Estimated by a model fitted to DFT

Q: What does surrogate HSE06 give for a single Na atom replacing Sn with a single Ti atom replacing Sn as its nearest neighbour in rutile SnO2 (remark: shallow levels aren't counted)?
A: The charge transition level (-1/-2) below the conduction band minimum is 1.44 eV.

Task: estimate the ML-predicted HSE06 result for the Ag_In-Ga_P pair in zinc-blende InP (remark: shallow levels aren't counted).
Answer: E_C − ε(-1/-2) 0.11 eV

Q: What does surrogate HSE06 give for substitutional Sn on the Si sublattice beside Cu replacing a Si atom in α-quartz SiO2 (space group P3221) (remark: shallow levels aren't counted)?
A: The transition level below conduction band (0/-1) is 6.13 eV.